- Ba4Y2Se2S5 in #127, paired Ba-on-Y and Y-on-Ba antisites, charge: 0: ML-r²SCAN+rVV10 formation energy of a pair of neighbouring anti-site defects 2.07 eV
- amorphous As45Si32Al23 oxide: ML-r²SCAN with HSE06's shift (remark: a learned potential made the glass; this method failed a lab check) predicted Tauc gap 5.18 eV
- MgP2N4 in #227: an ML model of a calculation of effective masses (r²SCAN on HSE06's structure, without spin-orbit coupling) mean hole effective mass mh* 1.28 m_e
- LiNdTe5Se in #59, (001) surface: ML-r2SCAN specific surface energy 0.12 J m⁻²
- Ga2AlAsTe3 in Pc, Al vacancy: ML-HSE06 (remark: further charges may be stable) ε(0/-) − Ev 0.23 eV
- NaAc4AuO8 in Cmmm: ML-r²SCANh (remark: without LO-TO splitting) highest-frequency Γ mode without LO–TO splitting 622 1/cm
- Au5Sb4 in #87, (310) surface: ML-r2SCAN electron work function 4.64 eV
- Ga3O2 in #167: ML-r2SCAN compression modulus 91 GPa
- Cd0.875Mg0.125Te/Zn0.125Cd0.875Te on CdSe0.5Te0.5(110): ML-HSE06 with spin–orbit coupling (remark: this method failed a lab check) CBM of Zn0.125Cd0.875Te relative to Cd0.875Mg0.125Te -0.07 eV
- GeTi2O6 in C2/c, at 300 K: ML-r2SCAN phonon thermal conductivity of the isotopically pure crystal 3.4 W/(m·K)
- Sb2S5 in #43, (100) surface, from the bulk band edges: ML-r²SCAN+rVV10 IP 6.08 eV
- Sr2Sc3Ta8Ge6 in P21/m: ML-r2SCAN ħω_p 2.11 eV
- GePN3 in P21, neutral N vacancy, N-rich: ML-r2SCAN energy of formation 2.53 eV
- Ni9Pt2Cu in #123: ML-HSE06 predicted electronic band gap 0.00 eV
- SrLa7Nb8Ga16Pd8 in #129: ML-r2SCAN ħω_p 2.33 eV
- Cs4Na2Si3Se9 in #19, (001) surface, from the bulk band edges: ML-HSE06 IP 4.81 eV